{"compound": "β-Al1.25In0.25Ga0.5O3/β-Al1.5In0.25Ga0.25O3 on β-Al0.75Ga1.25O3(001)", "method": "an ML model of a dielectric-dependent hybrid + spin-orbit coupling", "remark": "this method failed a lab check", "hole barrier from the first layer into the second [eV]": 0.1}
{"compound": "β-Al1.25Ga0.75O3/β-Ga2O3 on β-Sc2O3(010)", "method": "an ML model of a dielectric-dependent hybrid + spin-orbit coupling", "remark": "this method failed a lab check", "hole barrier from the first layer into the second [eV]": -0.1}
{"compound": "interface of SrZrO3 with LaIn0.25Y0.75O3 (substrate: KTa0.5Nb0.5O3(001))", "method": "an ML model of a dielectric-dependent hybrid + spin-orbit coupling", "remark": "this method failed a lab check", "hole barrier from the first layer into the second [eV]": -0.5}
{"compound": "interface of LaAl0.75Sc0.25O3 with Sr0.5Pb0.5HfO3 (substrate: NaSbO3(001))", "method": "an ML model of a dielectric-dependent hybrid + spin-orbit coupling", "remark": "this method failed a lab check", "hole barrier from the first layer into the second [eV]": -0.9}
{"compound": "interface of AgTaO3 with Ba0.5Ca0.5SnO3 (substrate: SrZr0.5Ti0.5O3(001))", "method": "an ML model of a dielectric-dependent hybrid + spin-orbit coupling", "remark": "this method failed a lab check", "hole barrier from the first layer into the second [eV]": 1.2}
{"compound": "interface of β-In0.5Ga1.5O3 with β-Al1.5Ga0.5O3 (substrate: β-Al1.25Ga0.75O3(−201))", "method": "an ML model of a dielectric-dependent hybrid + spin-orbit coupling", "remark": "this method failed a lab check", "hole barrier from the first layer into the second [eV]": 0.8}
{"compound": "interface of β-Al0.75In0.25GaO3 with β-AlGaO3 (substrate: β-Al1.25Ga0.75O3(−201))", "method": "an ML model of a dielectric-dependent hybrid + spin-orbit coupling", "remark": "this method failed a lab check", "hole barrier from the first layer into the second [eV]": 0.3}
{"compound": "KTa0.25Nb0.75O3/Sr0.5Pb0.5HfO3 on Ba0.5Pb0.5Zr0.5Sn0.5O3(001)", "method": "an ML model of a dielectric-dependent hybrid + spin-orbit coupling", "remark": "this method failed a lab check", "hole barrier from the first layer into the second [eV]": -0.5}
{"compound": "interface of β-Al0.5In0.25Ga1.25O3 with β-Al0.5Ga1.5O3 (substrate: β-ScIn0.5Ga0.5O3(−201))", "method": "an ML model of a dielectric-dependent hybrid + spin-orbit coupling", "remark": "this method failed a lab check", "hole barrier from the first layer into the second [eV]": 0.1}
{"compound": "interface of Sr0.5Pb0.5HfO3 with KNbO3 (substrate: K0.5Ag0.5NbO3(001))", "method": "an ML model of a dielectric-dependent hybrid + spin-orbit coupling", "remark": "this method failed a lab check", "hole barrier from the first layer into the second [eV]": 0.9}
{"compound": "interface of KTa0.75Nb0.25O3 with Ba0.5Sr0.5HfO3 (substrate: BaSnO3(001))", "method": "an ML model of a dielectric-dependent hybrid + spin-orbit coupling", "remark": "this method failed a lab check", "hole barrier from the first layer into the second [eV]": 0.5}
{"compound": "interface of β-Ga2O3 with β-AlGaO3 (substrate: β-Al1.5In0.5O3(−201))", "method": "an ML model of a dielectric-dependent hybrid + spin-orbit coupling", "remark": "this method failed a lab check", "hole barrier from the first layer into the second [eV]": 0.2}
{"compound": "interface of PbTiO3 with BiGaO3 (substrate: SrTiO3(001))", "method": "an ML model of a dielectric-dependent hybrid + spin-orbit coupling", "remark": "this method failed a lab check", "hole barrier from the first layer into the second [eV]": 0.2}
{"compound": "interface of La0.5Bi0.5Al0.75Sc0.25O3 with K0.5Ag0.5TaO3 (substrate: SrTiO3(001))", "method": "an ML model of a dielectric-dependent hybrid + spin-orbit coupling", "remark": "this method failed a lab check", "hole barrier from the first layer into the second [eV]": 0.2}
{"compound": "interface of LaAl0.5Y0.5O3 with KTaO3 (substrate: KNbO3(001))", "method": "an ML model of a dielectric-dependent hybrid + spin-orbit coupling", "remark": "this method failed a lab check", "hole barrier from the first layer into the second [eV]": 0.0}
{"compound": "interface of β-Al0.5In0.25Ga1.25O3 with β-AlIn0.5Ga0.5O3 (substrate: β-Ga2O3(001))", "method": "an ML model of a dielectric-dependent hybrid + spin-orbit coupling", "remark": "this method failed a lab check", "hole barrier from the first layer into the second [eV]": 0.0}
{"compound": "interface of NaTaO3 with BaTiO3 (substrate: SrSnO3(001))", "method": "an ML model of a dielectric-dependent hybrid + spin-orbit coupling", "remark": "this method failed a lab check", "hole barrier from the first layer into the second [eV]": -0.3}
{"compound": "interface of La0.5Bi0.5ScO3 with La0.5Bi0.5InO3 (substrate: BaSnO3(001))", "method": "an ML model of a dielectric-dependent hybrid + spin-orbit coupling", "remark": "this method failed a lab check", "hole barrier from the first layer into the second [eV]": 0.0}
{"compound": "interface of β-AlIn0.25Ga0.75O3 with β-AlGaO3 (substrate: β-Al1.25Ga0.75O3(001))", "method": "an ML model of a dielectric-dependent hybrid + spin-orbit coupling", "remark": "this method failed a lab check", "hole barrier from the first layer into the second [eV]": 0.0}
{"compound": "BiGaO3/KTaO3 on Ba0.5Pb0.5Hf0.75Ti0.25O3(001)", "method": "an ML model of a dielectric-dependent hybrid + spin-orbit coupling", "remark": "this method failed a lab check", "hole barrier from the first layer into the second [eV]": 0.7}
{"compound": "interface of CaHfO3 with K0.5Ag0.5TaO3 (substrate: La0.5Bi0.5GaO3(001))", "method": "an ML model of a dielectric-dependent hybrid + spin-orbit coupling", "remark": "this method failed a lab check", "hole barrier from the first layer into the second [eV]": -0.6}
{"compound": "interface of β-Lu2O3 with β-In0.25Ga1.75O3 (substrate: β-AlGaO3(010))", "method": "an ML model of a dielectric-dependent hybrid + spin-orbit coupling", "remark": "this method failed a lab check", "hole barrier from the first layer into the second [eV]": 0.7}
{"compound": "YScO3/YGa0.25Lu0.75O3 on LaInO3(001)", "method": "an ML model of a dielectric-dependent hybrid + spin-orbit coupling", "remark": "this method failed a lab check", "hole barrier from the first layer into the second [eV]": -0.2}
{"compound": "interface of β-Al0.5Ga1.5O3 with β-Al0.25In0.25Ga1.5O3 (substrate: β-Al0.25In0.5Ga1.25O3(010))", "method": "an ML model of a dielectric-dependent hybrid + spin-orbit coupling", "remark": "this method failed a lab check", "hole barrier from the first layer into the second [eV]": 0.1}